# A fitted model's guesses for possibly hypothetical materials (not first-principles results)

ML-r²SCAN+rVV10 run on C₆H₅N₂NaO₆ [C2, monoclinic] finished: predicted energy gap = 2.15 eV